Estimates for ideal, clean interfaces

[ML-predicted r²SCAN+rVV10] tetragonal NbTe4 (110)/cubic SiGe (110) interface (remark: this method failed a lab check: work of separation): work of separation = 1.1 J/m²
[ML-predicted r²SCAN+rVV10] cubic YSb (100)/tetragonal WSi2 (001) interface: work of separation = 1.7 J/m²
[ML-predicted r²SCAN+rVV10] I4/mcm Pt3Ge(101) on Fm-3m Al(100): work of separation = 3.7 J/m²
[ML-predicted r²SCAN+rVV10] Ca (111)/B-terminated AlB2 (0001) (remark: this method has passed no lab check, and failed one on pairs that react): work of separation = 3.1 J/m²
[ML-predicted r²SCAN+rVV10] cubic NbO (100)/cubic Fe3O4 (111) interface: work of separation = 2.8 J/m²
[ML-predicted r²SCAN+rVV10] hexagonal MoP (10-11)/hexagonal Ti (10-11) interface: work of separation = 4.6 J/m²
[ML-predicted r²SCAN+rVV10] cubic Fe3O4 (110)/orthorhombic AlO2H (100) interface (remark: this method failed a lab check: work of separation): work of separation = 1.7 J/m²
[ML-predicted r²SCAN+rVV10] tetragonal FePt (101)/cubic Ir (100) interface: work of separation = 4.8 J/m²
[ML-predicted r²SCAN+rVV10] P-421c Pd4S(100) on Pm-3m LaCd(110): work of separation = 3.5 J/m²
[ML-predicted r²SCAN+rVV10] P-6m2 TaN(11-20) on Fm-3m PtSn2(110): work of separation = 2.2 J/m²
[ML-predicted r²SCAN+rVV10] P21/m NbSe3(10-1) on P-3m1 Nd2O3(0001) (remark: this method failed a lab check: work of separation): work of separation = 0.4 J/m²
[ML-predicted r²SCAN+rVV10] cubic Li2Se (110)/orthorhombic LaYO3 (110) interface: work of separation = 0.8 J/m²
[ML-predicted r²SCAN+rVV10] tetragonal MgH2 (110)/orthorhombic Y3TaO7 (110) interface: work of separation = 1.4 J/m²
[ML-predicted r²SCAN+rVV10] orthorhombic SrNbO3 (100)/cubic YPt3 (110) interface: work of separation = 3.8 J/m²
[ML-predicted r²SCAN+rVV10] AgMg(110) on CaO(110) (rock salt structure) (remark: this method failed a lab check: a work of adhesion's change between two substrates): work of separation = 1.5 J/m²
[ML-predicted r²SCAN+rVV10] hexagonal ZrB2 (0001)/orthorhombic LaCrO3 (100) interface (remark: this method failed a lab check: work of separation): work of separation = 3.5 J/m²
[ML-predicted r²SCAN+rVV10] hexagonal Zr (10-11)/cubic ScF3 (110) interface (remark: this method failed a lab check: work of separation): work of separation = 1.4 J/m²
[ML-predicted r²SCAN+rVV10] trigonal Pr2O2Se (0001)/hexagonal InN (0001)A interface: work of separation = 1.9 J/m²
[ML-predicted r²SCAN+rVV10] Cu(111) on TaSi2(11−21) (C40 structure) (remark: this method has passed no lab check, and failed one on pairs that react): work of separation = 3.4 J/m²
[ML-predicted r²SCAN+rVV10] hexagonal LaGa2 (0001)/cubic LaN (100) interface (remark: this method failed a lab check: work of separation): work of separation = 1.6 J/m²
[ML-predicted r²SCAN+rVV10] cubic GaAs (110)/cubic MgTe2 (110) interface: work of separation = 0.8 J/m²
[ML-predicted r²SCAN+rVV10] Fm-3m Pt(111) on R-3m CdCl2(0001) (remark: this method failed a lab check: work of separation): work of separation = 0.5 J/m²
[ML-predicted r²SCAN+rVV10] tetragonal Ti5Se4 (110)/orthorhombic Nb3B4 (001) interface: work of separation = 2.6 J/m²
[ML-predicted r²SCAN+rVV10] cubic Cu (111)/orthorhombic SrCaSi (100) interface (remark: this method failed a lab check: work of separation): work of separation = 1.4 J/m²